Machine-learning estimates, not calculations

SiGe, interstitially diffusing Be in charge state 0, ordered zinc-blende by ML-estimated r2SCAN => hopping barrier for long-range diffusion 0.62 eV
monoclinic HfO2, complex of a Se_O substitution and an extra, interstitial Fe atom by ML-estimated HSE06 (remark: shallow levels aren't counted) => position of the +2/+1 level above the VBM 2.56 eV
zinc-blende GaSb, first-neighbour pair formed by Y at a site normally held by Ga and interstitial N by estimated HSE06 => energy released by the reaction Y_Ga(0) + N_i(-1) → Y_Ga–N_i(-1) 0.3 eV
bixbyite Y2O3, As on Y's site next to Ti on Y's site by ML-HSE06 (remark: shallow levels aren't counted) => +1/0 level, VBM-referenced 3.78 eV
Al [Fm-3m], Ba on the Al site paired with a Al vacancy, fcc by ML-predicted r2SCAN => migration barrier 1.67 eV
molybdenite (MoS2) [P63/mmc], Re on the Mo sublattice in the first coordination shell of a single F atom replacing S by surrogate HSE06 (remark: shallow levels aren't counted) => ε(+1/0) above the valence band maximum 0.53 eV
diamond, single F interstitial directly beside an interstitial Li atom by ML-HSE06 => binding energy when E_F lies at the valence band's top 2.02 eV
α-quartz SiO2, complex of a S atom occupying an O site and Sb substituting for Si by ML-estimated HSE06 (remark: shallow levels aren't counted) => transition level for +1/0 relative to the VBM 4.59 eV